Estimates for ideal, clean interfaces

At the surrogate r²SCAN+rVV10 level, hexagonal BaAg5(0001)/half-Heusler LiAlSi(110) (remark: this method failed a lab check: work of separation) shows an interfacial work of separation of 1.51 J/m². According to surrogate r²SCAN+rVV10, P63/mmc WB2(0001) on Fm-3m HfB12(100) has an interfacial work of separation of 5.82 J/m². According to surrogate r²SCAN+rVV10, Im-3m Cs(111) on P-6m2 MoC(10-10) has an interfacial work of separation of 0.99 J/m². According to surrogate r²SCAN+rVV10, rock-salt NaI(100)/cubic KZnF3(100) has an interfacial work of separation of 0.44 J/m². According to surrogate r²SCAN+rVV10, rhombohedral LiPb(01-12)/brownmillerite-type Ca2Al2O5(010) (remark: this method failed a lab check: work of separation) has an interfacial work of separation of 1.3 J/m². At the surrogate r²SCAN+rVV10 level, L12 CuAu3(100)/tetragonal ZnGeAs2(100) (remark: this method failed a lab check: work of separation) shows an interfacial work of separation of 1.84 J/m². According to surrogate r²SCAN+rVV10, spinel MgSc2S4(110)/pyrochlore Ca2Ta2O7(110) has an interfacial work of separation of 0.7 J/m². According to surrogate r²SCAN+rVV10, cubic Mo3Ge(100)/rock-salt ThSe(100) has an interfacial work of separation of 2.32 J/m².